At the ML-HSE06 level, interstitial H in Cs4Al2Ga13HgSb6P7 in R-3 (remark: further charges may be stable) shows a transition level above valence band (+1/0) of 0.59 eV.

At the ML-r²SCAN+rVV10 level, titanium zinc oxide glass (Zn/(Ti+Zn) = 0.49) (remark: a learned potential made the glass) shows a formation energy of -2.64 eV/atom.

According to ML-HSE06 + spin-orbit coupling, the Cd0.875Hg0.125Te/CdTe heterojunction grown on CdTe(110) (remark: this method failed a lab check) has an electron barrier from the first layer into the second of 0.17 eV.

At the ML-r2SCAN level, a neutral F vacancy in NaBaF3 in Pm-3m (F-rich) shows a defect formation energy of 6.63 eV.

At the ML-r2SCAN level, Ba2SnO2Se2 in I4/mmm shows a mean linear thermal expansion at 300 K of 14.6 ppm/K.

At the ML model of the study of a defect (r²SCAN, against HSE06's band edges, with one trapped carrier's self-interaction removed) level, a nickel interstitial defect in Y3InO6 in R-3 (remark: further charges may be stable) shows a defect's formation energy in mid-gap, under the growth that favours it of 2.10 eV.

At the ML-r2SCAN level, Ba8Ga8O19 in C2/m (at 300 K) shows an isotopically pure lattice thermal conductivity of 1.36 W/(m K).

According to ML-r2SCAN, the (10-10) surface plane of VIr3 in P63/mmc has a surface energy of 3.07 J/m².